Estimates, from a fitted model

For each compound: ML-estimated band gap [electronvolts]; ML-estimated thermal conductivity κ [W/(m K)]; ML-estimated formation enthalpy [eV/atom]; ML-estimated bulk modulus K [GPa]
AlI₀.₅Br₀.₅Cl₆ 2.7 0.78 -1.02 9
AsCl₂La₃Se₅ 2.2 0.78 -1.85 47
SnO₁.₂S₀.₈ 2.6 9.6 -1.33 69
CF₂O₂P₂Te₂ 3.1 1.71 -1.25 10
SnSb0.84Bi1.16Te4 0.22 0.64 -0.25 34
GaP₀.₃₁Sb₀.₆₉ 1.0 8.8 -0.31 67
ErHMo₂O₉Sr₂ 1.8 1.40 -2.70 90
La₁.₃Ge₀.₀₀₀₃B₁.₇N₃ 3.4 5.6 -1.51 140
Mn0.94Cd0.06O2 (space group P21/c) 1.1 8.2 -1.80 160
Ca0.5Ba0.5Ce2S4 (space group I-43d) 2.1 1.01 -2.44 66
Li0.95In0.05YTe2 1.7 1.28 -1.46 34
Co1.55Al1.45O4 3.2 7.6 -2.45 190
germanium diphosphide 1.5 13.1 -0.11 42
LaS₄SiTl 3.1 0.81 -1.41 33
Mg₀.₅Zn₀.₅WO₄ 4.0 2.97 -2.37 160
Au₀.₁Hg₀.₉Br 2.0 0.316 -0.49 22